Estimates for ideal, clean interfaces

Compound & Functional & Remark & Result \\
\hline
body-centered tetragonal In(101) on trigonal Tm₂O₂S(011̄1) & surrogate r2SCAN+rVV10 & this method failed a lab check: work of separation & work of separation per unit area 0.78 J/m² \\
B20 PdGa(111) on cubic V₃Sb(100) & surrogate r2SCAN+rVV10 & - & work of separation per unit area 3.34 J/m² \\
Ga(010)/Ni₂B(101) interface & surrogate r2SCAN+rVV10 & this method has passed no lab check, and failed one on pairs that react & interface separation energy 3.34 J/m² \\
D022 NbGa₃(101) on hexagonal Cd(0001) & surrogate r2SCAN+rVV10 & - & work of separation per unit area 1.69 J/m² \\
hexagonal VB₂(101̄2) on tetragonal Ta₂Si(101) & surrogate r2SCAN+rVV10 & - & work of separation per unit area 4.52 J/m² \\
orthorhombic CrB(010) on hexagonal MnTe(0001) & surrogate r2SCAN+rVV10 & this method failed a lab check: work of separation & work of separation per unit area 1.81 J/m² \\
zircon-type CaCrO₄(100) on trigonal MgI₂(0001) & surrogate r2SCAN+rVV10 & - & work of separation per unit area 0.23 J/m² \\
hexagonal Ta₂GaC(0001) on tetragonal InBi(102) & surrogate r2SCAN+rVV10 & - & work of separation per unit area 2.33 J/m² \\
trigonal Ag₂F(101̄0) on cubic Li₂S(110) & surrogate r2SCAN+rVV10 & this method failed a lab check: work of separation & work of separation per unit area 1.44 J/m² \\
fergusonite NdNbO₄(010) on tetragonal CdSnP₂(101) & surrogate r2SCAN+rVV10 & - & work of separation per unit area 0.52 J/m² \\
R-3m Sb(0001) on Fm-3m Rh2P(111) & surrogate r2SCAN+rVV10 & - & work of separation per unit area 1.45 J/m² \\
Cmcm ZrSi(111) on F-43m ZnS(100) & surrogate r2SCAN+rVV10 & this method failed a lab check: work of separation & work of separation per unit area 1.04 J/m² \\
A15 Nb₃Te(100) on perovskite GdScO₃(100) & surrogate r2SCAN+rVV10 & this method failed a lab check: work of separation & work of separation per unit area 1.89 J/m² \\
P-6m2 ZrTe(10-10) on P6/mmm NdGa2(10-11) & surrogate r2SCAN+rVV10 & - & work of separation per unit area 1.05 J/m² \\
B2 VTc(100) on tetragonal AgInSe₂(110) & surrogate r2SCAN+rVV10 & this method failed a lab check: work of separation & work of separation per unit area 2.66 J/m² \\
cubic Rb₂O(111) on cubic CdS(110) & surrogate r2SCAN+rVV10 & - & work of separation per unit area 0.38 J/m² \\
cubic LuRh₂(100) on orthorhombic Cu₃Ge(001) & surrogate r2SCAN+rVV10 & - & work of separation per unit area 3.11 J/m² \\
L21 Co₂MnAl(110) on cubic ScPt(110) & surrogate r2SCAN+rVV10 & - & work of separation per unit area 3.28 J/m² \\
C40 NbGe₂(0001) on rhombohedral Al₄C₃(0001) & surrogate r2SCAN+rVV10 & this method failed a lab check: work of separation & work of separation per unit area 1.29 J/m² \\
α-V₂C(111) on orthorhombic Fe₃Al₂Si₄(021) & surrogate r2SCAN+rVV10 & - & work of separation per unit area 3.98 J/m² \\
L10 NbIr(110) on cubic CoSi(100) & surrogate r2SCAN+rVV10 & - & work of separation per unit area 4.4 J/m² \\
orthorhombic YSi(010) on tetragonal Ti₅Si₄(100) & surrogate r2SCAN+rVV10 & - & work of separation per unit area 2.18 J/m² \\
tetragonal TiAl(110) on zinc-blende BeTe(100) & surrogate r2SCAN+rVV10 & this method failed a lab check: work of separation & work of separation per unit area 1.93 J/m² \\
Fm-3m YSb(100) on Cmce P(010) & surrogate r2SCAN+rVV10 & this method failed a lab check: work of separation & work of separation per unit area 0.55 J/m² \\